Machine-learning estimates, not calculations

According to ML-HSE06, Re on the Hf site beside N substituting for O in polar orthorhombic HfO2 has a binding energy of the -2 complex of 0.09 eV.